Surrogate-model predictions

When P63/mmc Be(0001) on Pm-3m TiRe(111) is calculated with ML-r2SCAN+rVV10, the separation work is 4.69 J/m2.

We ran ML-r2SCAN+rVV10 on V(110)/Mo2C(111) (remark: this method has passed no lab check, and failed one on pairs that react) and found that its ideal work of separation (W_sep) is 4.72 J/m2.

We ran ML-r2SCAN+rVV10 on orthorhombic ScGe(111)/cubic YNiBi(110) (remark: this method failed a lab check: work of separation) and found that its separation work is 1.89 J/m2.

We ran ML-r2SCAN+rVV10 on bcc Nb(110)/cubic LaSe(100) and found that its separation work is 1.91 J/m2.

We ran ML-r2SCAN+rVV10 on trigonal Ni2In3(0001)/rhombohedral NiTiO3(0001) (remark: this method failed a lab check: work of separation) and found that its separation work is 1.26 J/m2.

When Im-3m Mo(110) on Fm-3m LaMg3(111) is calculated with ML-r2SCAN+rVV10, the separation work is 2.74 J/m2.

When cubic AuZn(100)/NaCl-type NdSb(100) is calculated with ML-r2SCAN+rVV10, the separation work is 1.7 J/m2.

We ran ML-r2SCAN+rVV10 on cubic RbGeI3(100)/orthorhombic InS(100) and found that its separation work is 0.2 J/m2.

When P42/mnm MgTa2O6(100) on Fm-3m SnTe(100) is calculated with ML-r2SCAN+rVV10, the separation work is 0.56 J/m2.

We ran ML-r2SCAN+rVV10 on tetragonal Pr2O2Te(101)/cubic Tl2PtCl6(111) and found that its separation work is 0.73 J/m2.

When cubic HfB12(100)/hexagonal Ta2GaC(0001) is calculated with ML-r2SCAN+rVV10, the separation work is 5.13 J/m2.

We ran ML-r2SCAN+rVV10 on trigonal SrMg2N2(10-11)/trigonal CaZn2P2(0001) and found that its separation work is 0.88 J/m2.

When L21 Co2FeAl(110)/hexagonal Ru(0001) is calculated with ML-r2SCAN+rVV10, the separation work is 5.25 J/m2.

When tetragonal TiGa3(112)/cubic LaPb3(110) is calculated with ML-r2SCAN+rVV10, the separation work is 1.54 J/m2.

We ran ML-r2SCAN+rVV10 on α-Ti2Se(100)/fluorite-type DyH2(110) and found that its separation work is 1.76 J/m2.

When cubic LaPb3(100)/hexagonal Cr2AlC(0001) is calculated with ML-r2SCAN+rVV10, the separation work is 2.89 J/m2.

When face-centered cubic Ni(111)/rhombohedral AlF3(0001) is calculated with ML-r2SCAN+rVV10 (remark: this method failed a lab check: work of separation), the separation work is 0.43 J/m2.

We ran ML-r2SCAN+rVV10 on hexagonal Pt2B(0001)/hexagonal YCu5(0001) and found that its separation work is 4.43 J/m2.

We ran ML-r2SCAN+rVV10 on Fm-3m YSb(100) on R-3m LiPb(10-11) and found that its separation work is 0.79 J/m2.

When tetragonal SnO2(110)/rhombohedral RbDyS2(0001) is calculated with ML-r2SCAN+rVV10, the separation work is 0.44 J/m2.

We ran ML-r2SCAN+rVV10 on cubic BaF2(111)/β-ZrMo2O8(20-1) and found that its separation work is 1.07 J/m2.

We ran ML-r2SCAN+rVV10 on fcc Pb(110)/pyroxene-type BiGaO3(100) (remark: this method failed a lab check: work of separation) and found that its separation work is 0.66 J/m2.

We ran ML-r2SCAN+rVV10 on NaCl-type HoN(100)/cubic Ge(111) and found that its separation work is 1.27 J/m2.

We ran ML-r2SCAN+rVV10 on P63/mmc WSe2(0001) on R-3m Bi2Se3(0001) and found that its separation work is 0.28 J/m2.

When hexagonal NiSb(10-11)/trigonal MgI2(01-11) is calculated with ML-r2SCAN+rVV10 (remark: this method failed a lab check: work of separation), the separation work is 0.71 J/m2.

We ran ML-r2SCAN+rVV10 on Pm-3m LaMg(100) on Fm-3m NiSi2(111) and found that its separation work is 2.86 J/m2.

We ran ML-r2SCAN+rVV10 on cubic ZrRu(100)/rhombohedral SrZrN2(10-14) (remark: this method failed a lab check: work of separation) and found that its separation work is 2.02 J/m2.

We ran ML-r2SCAN+rVV10 on hexagonal Hf5Si3(10-10)/cubic ZnSe(110) (remark: this method failed a lab check: work of separation) and found that its separation work is 2.22 J/m2.

We ran ML-r2SCAN+rVV10 on bcc Na(110)/half-Heusler LiZnN(110) (remark: this method failed a lab check: work of separation) and found that its separation work is 0.74 J/m2.

We ran ML-r2SCAN+rVV10 on orthorhombic Zn2SnO4(100) [spinel (110)]/cubic PbS(110) and found that its separation work is 1.34 J/m2.

We ran ML-r2SCAN+rVV10 on cubic NaBr(100)/cubic PtP2(100) and found that its separation work is 0.37 J/m2.

When cubic Lu2Ti2O7(110)/half-Heusler LiZnP(110) is calculated with ML-r2SCAN+rVV10, the separation work is 0.66 J/m2.